formula; symmetry; functional; result
Ga3Fe4Cu3Pt2; Fmmm; ML-r²SCAN; ωp 4.55 eV
Sn2AsSe; I41/amd; ML-r²SCAN+rVV10; ωp 5.26 eV
V2AlZn6; P6/mmm; ML-r²SCAN; ωp 2.72 eV
V5Ge3; Cmmm; ML-r²SCAN; ωp 1.96 eV
Pt2InGa3; Pmc21; ML-r²SCAN; ωp 5.28 eV
Ti3Mn2; P4/mmm; ML-r²SCAN, from the Fermi surface; mean plasma frequency 3.79 eV
MnRuAsO6; P-31c; ML-r²SCAN+U; ωp 1.01 eV
Mn3CoAs4; P2/m; ML-r²SCAN; ωp 4.65 eV